A fitted model's guesses for real and hypothetical materials (not calculations).

crystal & functional & remark & Φ_Bn [eV] \\
\hline
rutile RuO2(101)/tetragonal SrWO4(001), fit 2 & ML-r2SCAN+rVV10 with HSE06 band edges & this method failed a lab check & 2.6 \\
Fm-3m Au(111) on Fm-3m PbSe(110) & ML-r2SCAN+rVV10 with HSE06 band edges & this method failed a lab check & 0.0 \\
orthorhombic NbB(111)/rhombohedral KSmS2(0001) & ML-r2SCAN+rVV10 with HSE06 band edges & this method failed a lab check; 4f levels left out & 2.8 \\
cubic La(100)/tetragonal NiSi3P4(100) & ML-r2SCAN+rVV10 with HSE06 band edges & this method failed a lab check & 0.4 \\
cubic Sr3SnO(100)/aragonite-type LaBO3(100) & ML-r2SCAN+rVV10 with HSE06 band edges & this method failed a lab check & 1.9 \\
hexagonal Zr(10-11)/Fe3TaSe4(110) (P-43m) & ML-r2SCAN+rVV10 with HSE06 band edges & this method failed a lab check & 0.7 \\
trigonal Ag2F(01-11)/monoclinic HfSe3(001) & ML-r2SCAN+rVV10 with HSE06 band edges & this method failed a lab check & 0.1 \\
C40 TaGe2(0001)/tetragonal PbTiO3(100) & ML-r2SCAN+rVV10 with HSE06 band edges & this method failed a lab check & 0.5 \\
Fm-3m TiN(100) on Cmc21 K2Se3(110), fit 3 & ML-r2SCAN+rVV10 with HSE06 band edges & this method failed a lab check & 0.4 \\
fcc Pt(111)/orthorhombic RuAs2(010) & ML-r2SCAN+rVV10 with HSE06 band edges & this method failed a lab check & 0.0 \\
P4/mmm FePt(001) on R-3m GeSb2Te4(0001) & ML-r2SCAN+rVV10 with HSE06 band edges & this method failed a lab check & -0.1 \\
β-Mo2N(100)/cubic SiGe(110) & ML-r2SCAN+rVV10 with HSE06 band edges & this method failed a lab check & 0.9 \\
hexagonal Ru(10-11)/monoclinic Ga2O3(100) & ML-r2SCAN+rVV10 with HSE06 band edges & this method failed a lab check & 0.4 \\
cubic YPd3(100)/orthorhombic InOF(100) & ML-r2SCAN+rVV10 with HSE06 band edges & this method failed a lab check & -0.4 \\
hexagonal TaB2(10-11)/orthorhombic Pb3O4(110) & ML-r2SCAN+rVV10 with HSE06 band edges & this method failed a lab check & 0.3 \\
P63/mmc Ti2AlC(0001) on Fdd2 Au2O3(010), fit 2 & ML-r2SCAN+rVV10 with HSE06 band edges & this method failed a lab check & 1.3 \\
β-Ta2N(0001)/monoclinic Y2SiO5(20-1) & ML-r2SCAN+rVV10 with HSE06 band edges & this method failed a lab check & 1.9 \\
cubic ScAl3(110)/rock-salt KF(100) & ML-r2SCAN+rVV10 with HSE06 band edges & this method failed a lab check & 1.0 \\
hexagonal LaGa2(0001)/hexagonal BN(0001) & ML-r2SCAN+rVV10 with HSE06 band edges & this method failed a lab check & 1.0 \\
fcc Rh(110)/monoclinic Cu2GeSe3(010) & ML-r2SCAN+rVV10 with HSE06 band edges & this method failed a lab check & 0.0 \\
tetragonal Fe2B(101)/α-SnWO4(100) & ML-r2SCAN+rVV10 with HSE06 band edges & this method failed a lab check & 0.3 \\
Fm-3m ThSe(100) on P63mc AlN(0001)A, fit 3 & ML-r2SCAN+rVV10 with HSE06 band edges & this method failed a lab check & 2.1 \\
cubic CoSi2(111)/trigonal SrZn2As2(0001) & ML-r2SCAN+rVV10 with HSE06 band edges & this method failed a lab check & 0.6 \\
orthorhombic AuSn4(010)/orthorhombic Ag5SbS4(110) & ML-r2SCAN+rVV10 with HSE06 band edges & this method failed a lab check & 0.4 \\
cubic HfRu(111)/monoclinic La2Si2O7(001) & ML-r2SCAN+rVV10 with HSE06 band edges & this method failed a lab check & 2.6 \\
tetragonal Nb21S8(100)/fluorite CaF2(110) & ML-r2SCAN+rVV10 with HSE06 band edges & this method failed a lab check & 2.6 \\
P63/mcm Sc5Ge3(0001) on P42/mnm GeO2(100) & ML-r2SCAN+rVV10 with HSE06 band edges & this method failed a lab check & -0.1 \\
tetragonal TiAl(001)/tetragonal AgTaF6(001) & ML-r2SCAN+rVV10 with HSE06 band edges & this method failed a lab check & 0.8 \\
cubic TaN(100)/cubic BeSe(110) & ML-r2SCAN+rVV10 with HSE06 band edges & this method failed a lab check & 1.4 \\
cubic HfC(100)/orthorhombic YCuS2(100) & ML-r2SCAN+rVV10 with HSE06 band edges & this method failed a lab check & 1.2 \\
cubic CoSi2(111)/monoclinic La2Si2O7(011) & ML-r2SCAN+rVV10 with HSE06 band edges & this method failed a lab check & 4.3 \\
cubic ZrMo2(111)/cubic SrTiO3(100) & ML-r2SCAN+rVV10 with HSE06 band edges & this method failed a lab check & 0.2 \\